Surrogate-model predictions for known or invented materials (not first-principles results).

BaMg2Pb2O7 (space group I4/mmm) by ML-r²SCAN → static k value 25.2
PdTe2/monolayer BiOCl junction by ML-r2SCAN+rVV10 → ideal work of separation (unrelaxed) 0.22 J/m2
P-3m1 AgScSe2(10-12) on Cmcm HfSi2(010) by ML-r2SCAN+rVV10 (remark: this method failed a lab check) → ideal work of separation (W_sep) 1.84 J/m2
FWO3 (space group P-62c) by ML-r2SCAN+U (remark: without LO-TO splitting) → top zone-centre optical mode 1088 cm^-1
Pd(001) bonded to TiSi2(010) (C54 structure) by ML-r2SCAN+rVV10 (remark: this method failed a lab check) → separation work 4.50 J/m2
Fe(100)/monolayer BiOCl junction by ML-r2SCAN+rVV10 with HSE06 band edges (remark: this method failed a lab check) → barrier height ΦBn -0.57 eV
Mg2BeCdSn4As8 (space group Cmcm) by ML-r2SCAN+rVV10 → average linear thermal expansion coefficient at 300 K 5.4 ppm/K
Ba9Ca17PdO27 (space group P3m1) by ML-r²SCAN → me* 8.2 m_0
GdPa2O6 (space group Immm) by ML-r²SCAN → bulk modulus B 203 GPa
crystalline Nb3Ta on amorphous HfSiO4 with 2 O/nm² between them by ML-r²SCAN (remark: a learned potential made the glass) → work of separation W_sep without relaxation 1.98 J/m2
Si2Li (space group Pnma) by ML-r²SCAN → room-temperature resistivity 22.5 μΩ-cm
Au2Sn (space group Pnma), Au_Sn + Sn_Au antisite pair, charge: 0 by ML-r²SCAN → ΔE for site exchange of a nearby atom pair 0.54 eV
β-(InxGa1−x)2O3 (x = 0.25)/β-(AlxGa1−x)2O3 (x = 0.625), strained to β-Al0.5Ga1.5O3 (−201) by an ML model of a dielectric-dependent hybrid with spin–orbit coupling (remark: this method failed a lab check) → valence band step from β-Al1.25Ga0.75O3 to β-In0.5Ga1.5O3 0.65 eV
amorphous SiO2/HfO2 gate stack with 75% P–25% Sn oxide dipole layer by ML-r²SCAN (remark: a learned potential made the glass; this method failed a lab check; the HfO2 is largely crystalline) → Vth shift -0.425 V
Li3Ni2Be2Al3S10 (space group P21) by ML-r²SCAN → r2SCAN electronic dielectric constant 5.23
Ni3Zn (space group Pm-3m), (110) surface by ML-RPBE → RPBE Ead(OH) -0.18 eV
Pt5Au3(11-22) surface (space group P63/mcm) by ML-r²SCAN → electron work function 5.47 eV
Ba3BiSnO4 (space group P1) by ML-HSE06 → high-frequency dielectric constant 5.70
WSc2TeO8 (space group Pmmn) by ML-r2SCAN+U and HSE06 → high-frequency dielectric constant 4.63
MnGeF6 (space group R-3) by ML-r2SCAN+U → effective mass of a hole (m*h) 10.9 m_0
K4Nb2Bi2As6O25 (space group R3m) by ML-r2SCAN, quasi-harmonic to first order → direction-averaged linear expansion coefficient αL(300 K) computed with the r2SCAN functional 9.1 ppm/K
La5RhSb3 (space group P63/mcm) by ML-r²SCAN (remark: without LO-TO splitting) → top zone-centre optical mode 158 cm^-1
Zr(0001) on BiOCl(001) (matlockite structure) by ML-r2SCAN+rVV10 with HSE06 band edges → barrier height ΦBn 0.30 eV
Er2CuO4 (space group P4/ncc), migration of the copper vacancy, ion charge: 2, path: the easiest by ML-r2SCAN on a learned potential's paths → E_mig 1.54 eV